Within ML-r2SCAN+rVV10, rhombohedral sodium lanthanum telluride (NaLaTe2) in R-3m is found to have a net magnetization of 0.000 Bohr magnetons per atom.
Ni3IrOs2W2 in C2 was studied in ML-r2SCAN meta-GGA, where its interband contribution to ε_2 at 1.25 eV equals 48.9.